# Estimates from a network trained on simulations

Task: estimate the ML-r2SCAN meta-GGA result for Ca15Y5Ag7Pt2 (I4/mcm, tetragonal).
Answer: plasma frequency 1.70 eV

Q: What does ML-r2SCAN with HSE06 band edges give for Cd substituting for Ag (Cd_Ag) in BaSrAg2Te2F2 (P4mm, tetragonal) (remark: further charges may be stable)?
A: The transition level above valence band (0/-1) is 2.01 eV.

Q: What does ML-r2SCAN+rVV10 with HSE06 band edges give for cubic cesium (110)/cubic lutetium stannate (110) (remark: this method failed a lab check)?
A: The electron barrier is 0.66 eV.

Q: What does an ML model of the study of adsorption in HSE06 (starting from r2SCAN's structures) give for a (40-1)-oriented Sr8Pt2In surface (C2/m, monoclinic)?
A: The adsorption energy of H by HSE06 is -0.70 eV.

Q: What does ML-r2SCAN+rVV10 give for 1L antimonene contacted by titanium diselenide?
A: The unrelaxed work of separation is 0.26 J/m².

Task: estimate the ML-r2SCAN+rVV10 result for gallium (010) bonded to carbon (110) (diamond structure) (remark: this method failed a lab check).
Answer: work of separation 3.15 J/m²

Task: estimate the ML-r2SCAN meta-GGA result for the crystalline TaW–a-ZrO2 interface (remark: a learned potential made the glass; this method failed a lab check).
Answer: effective work function 3.79 eV

Task: estimate the ML-r2SCAN+rVV10 result for InSbTe glass (atomic ratio In:Sb:Te = 10:24:66) (remark: a learned potential made the glass).
Answer: density 5.84 g/cm³

Q: What does ML-r2SCAN meta-GGA give for Ca2Cu2Ge3 (Cmcm, orthorhombic)?
A: The bulk modulus is 74 GPa.

Task: estimate the ML-r2SCAN meta-GGA result for La2Sc4InSb3Ru2 (P-6m2, hexagonal).
Answer: phonon-limited resistivity at 300 K 76 μΩ cm

Q: What does ML-r2SCAN+rVV10 give for HgTiTeO6 (P312, trigonal)?
A: The bulk modulus is 126 GPa.

Q: What does ML-r2SCAN meta-GGA give for trigonal K3ErV2O8?
A: The shear modulus is 27.9 GPa.

Q: What does ML-r2SCAN meta-GGA give for MgSi glass (atomic ratio Mg:Si = 22:78) (remark: a learned potential made the glass)?
A: The static dielectric constant is 14.8.

Q: What does ML-r2SCAN+U give for Sr15Cu8MnO24 (P1, triclinic)?
A: The predicted band gap is 1.17 eV.

Task: estimate the ML-r2SCAN+rVV10 with HSE06 band edges result for Fm-3m CdF2(111) on P-62m CaP(10-10).
Answer: valence offset (film less substrate) -4.89 eV

Q: What does ML-r2SCAN meta-GGA give for the largely disordered LuNb–a-Al2O3 interface, interfacial oxygen 2 nm⁻² (remark: a learned potential made the glass; this method failed a lab check)?
A: The effective work function is 3.36 eV.

Q: What does ML-r2SCAN meta-GGA give for a neutral Ni vacancy (V_Ni) in Ni12Pd3Ag (P4/mmm, tetragonal) (Ni-rich)?
A: The defect formation energy is 0.99 eV.

Q: What does ML-r2SCAN+rVV10 with HSE06 band edges give for cubic silver (100)/orthorhombic Sr3As4 (110) (remark: this method failed a lab check)?
A: The electron barrier is 0.37 eV.

Q: What does ML-r2SCAN meta-GGA give for La3ZrN4 (Cmmm, orthorhombic)?
A: The plasma frequency is 3.94 eV.

Task: estimate the ML-HSE06 hybrid DFT result for Li on Ga's site in AgGaS2 (Pna21) (remark: further charges may be stable).
Answer: transition level above valence band (+1/0) 0.18 eV

Q: What does ML-r2SCAN meta-GGA give for TaSbO5 (C2/c)?
A: The electronic permittivity is 4.43.

Task: estimate the ML-r2SCAN+rVV10 with HSE06 band edges result for a tetragonal BaZrN2 (001)/hexagonal zinc oxide (11-20) stack, coincidence cell 2.
Answer: valence offset (film less substrate) 1.22 eV

Task: estimate the ML-r2SCAN meta-GGA result for NaAsSeO6 (P-31c, trigonal).
Answer: mean lattice thermal conductivity with one isotope of each element at 300 K by the Boltzmann equation in r2SCAN 12.8 W/(m K)

Task: estimate the ML-r2SCAN+rVV10 result for amorphous As5Se88S7 (remark: a learned potential made the glass).
Answer: Young's modulus 11.5 GPa